# A fitted model's guesses for known or invented materials (not calculations)

When amorphous Si55Sr24Ta21 oxide is calculated with ML-r²SCAN (remark: a learned potential made the glass), the predicted band gap including tail states is 4.1 eV.

When a-(PbO)0.88(ZrO2)0.12 is calculated with ML-r2SCAN with HSE06's shift (remark: a learned potential made the glass; this method failed a lab check), the predicted Tauc gap is 2.7 eV.